Rough figures, taken from calculations and perturbed at random

crystalline InGaZnO4, with Ga and Zn ordered in rows, complex of an empty Zn lattice site and a vacancy on the O sublattice at nearest-neighbour separation by approximate HSE06 => binding energy at E_F = mid-gap 2.26 eV
wurtzite GaN (P63mc), C substituting for Ga paired with Li at a Ga site by approximate HSE06 => Fermi-level-dependent binding energy at mid-gap 1.82 eV
zinc-blende ZnTe, Cl-on-Te substitution as a nearest neighbour of substitutional N on the Te site by approximate HSE06 => defect-pair binding energy for Cl_Te(+1) + N_Te(-1) → Cl_Te–N_Te(0) 0.43 eV
monoclinic HfO2 (P21/c), F interstitial directly beside the N_O substitutional defect by approximate HSE06 (remark: N_O–F_i(+4) can rearrange into a lower defect; the host may rearrange around N_O–F_i(+4); N_O–F_i(+3) can rearrange into a lower defect; the host may rearrange around N_O–F_i(+3); N_O–F_i can rearrange into a lower defect) => transition level above valence band (+4/+3) 0.85 eV
zinc-blende ZnSe (F-43m), nitrogen atom occupying a selenium site next to a nitrogen atom occupying a selenium site by approximate HSE06 => energy released by the reaction N_Se(-1) + N_Se(-1) + 5 h⁺ → N_Se–N_Se(+3) 3.19 eV
wurtzite AlN, S substituting for N next to a Si_Al substitution by approximate HSE06 => binding energy for E_F pinned at the valence band's top -0.62 eV
In2O3 (Ia-3), interstitial Mn atoms in the +2 charge state, bixbyite, unpaired electrons: 5 by approximate r2SCAN => migration barrier (in all three dimensions) 0.97 eV
monoclinic Ga2O3, complex of aluminum replacing a gallium atom and fluorine in place of one oxygen atom by approximate HSE06 => binding energy (attraction positive) for Al_Ga(0) + F_O(+1) → Al_Ga–F_O(+1) 0.17 eV
α-quartz SiO2, complex of a Hf atom occupying a Si site and Zr substituting for Si by approximate HSE06 => binding energy of the complex formed via Hf_Si(0) + Zr_Si(-1) → Hf_Si–Zr_Si(-1) 0.26 eV
zinc-blende GaSb, Zn on Ga's site next to a vacancy of Sb by approximate HSE06 (remark: v_Sb can rearrange into a lower defect) => pair binding energy (Zn_Ga(-1) + v_Sb(+1) → Zn_Ga–v_Sb(0)) 0.2 eV
3C-SiC (F-43m), complex of B replacing a C atom and B substituting for Si by approximate HSE06 => binding energy (positive if they attract) (B_C(-1) + B_Si(-1) → B_C–B_Si(-2)) -0.43 eV
diamond (C), N at a site normally held by C and the B-on-C substitution on neighbouring sites by approximate HSE06 => 0/-1 ionization level above the VBM 4.62 eV
orthorhombic Si2N2O, O_N-V_N pair by approximate HSE06 (remark: O_N–v_N(+4) can rearrange into a lower defect; O_N–v_N(+4) may not be converged; at or just beyond a band edge in HSE06) => location of ε(+4/+2) above the valence band edge 0.03 eV
cuprite (Cu2O), Na substituting for Cu beside Cl on the O site by approximate HSE06 (remark: Cl_O–Na_Cu(-1) has rearranged away from the named sites) => position of the +1/-1 level above the VBM 1.34 eV
CuAu-I ordered InGaAs2, vacancy on the gallium site beside sulfur on the arsenic site, an ordered alloy by approximate HSE06 (remark: S_As–v_Ga(0) may not be converged; v_Ga can rearrange into a lower defect) => binding energy, neutral complex from neutral partners 1.38 eV
α-Al2O3, C_O-Ga_Al pair by approximate HSE06 => charge-neutral pair binding energy 0.8 eV